The numbers that follow are not calculations or measurements: all are machine-learned estimates of what the specified method would give. Some random noise has been added.

Q: What is the ML-r²SCAN bulk-to-interface transfer energy (dopant energy at the best interface site minus that in the semiconductor) for an interstitial Al atom at an interface site in the Sr (fcc)/Si (110) stack (remark: an idealized interface)? A: -2.20 eV.
Based on ML-r²SCAN, the segregation energy per atom (most stable interface position minus a position inside the semiconductor) for the Zn_i defect in the interfacial region of Ti5Si3/SiGe (100) (remark: an idealized interface) is estimated at -2.14 eV.
If ML-r²SCAN+rVV10 is used for the Ag (111)-on-LaAlO3 (10-14) interface carrying Cl impurities at 3.7e14 cm⁻² (remark: this method failed a lab check: a work of adhesion's change between two substrates), the resulting relaxed work of separation (cost per unit area of detaching the film, with the impurity on the more favourable face) is 0.7 J/m².
For the complex formed by W on the Al site and interstitial Sc in θ-Al<sub>2</sub>O<sub>3</sub> (C2/m, #12), the ML-HSE06 binding energy (positive if they attract) (between neutral defects) is 0.92 eV.
Based on ML-HSE06, the E_bind (neutral defects, positive means attraction) for the Ta_i-Ta_i complex in bixbyite In2O3 is estimated at 0.50 eV.
The entry for the CuAu (101)/YB6 (111) junction incorporating 1/4 ML of H (remark: this method has passed no lab check, and failed one on pairs that react) records the ML-r²SCAN+rVV10 work of separation as 1.6 J/m².
The ML-r²SCAN number for the best-site segregation energy (interface minus semiconductor interior) of an extra vanadium atom between lattice sites at the interface of Cr3Si on SiGe (100) (remark: an idealized interface) is about -2.6 eV.
The ML-HSE06 number for the E_b (positive means attraction) for neutral defects of substitutional Zn next to substitutional Pt in diamond cubic Si is 0.8 eV.
As for the O_i–Nb_i center in CaF2 (No. 225), the association energy (positive = bound) for neutral defects with ML-HSE06 comes out at 8.03 eV.
According to ML-HSE06, the pair binding energy (energy released on pairing) for neutral defects for Ag on Ge's site next to Pd on Ge's site in zinc-blende SiGe (F-43m, an ordered alloy) equals -0.2 eV.
